These calculated values have been blurred a little, so none is exact

Within approximate HSE06, the P_Si-P_Si pair in 3C-SiC is found to have a binding energy with the Fermi level at the conduction band's bottom of -0.05 eV.

Tin on the hafnium site beside a N_O substitution in monoclinic HfO2 was studied in approximate HSE06, where its binding energy associated with N_O(-1) + Sn_Hf(0) → N_O–Sn_Hf(-1) equals -0.02 eV.

Within approximate HSE06, C on O's site next to C on O's site in β-Ga2O3 (remark: C_O–C_O(+4) may not be converged; the host may rearrange around C_O–C_O(+4)) is found to have a binding energy (positive if they attract) (C_O(0) + C_O(+4) → C_O–C_O(+4)) of 2.12 eV.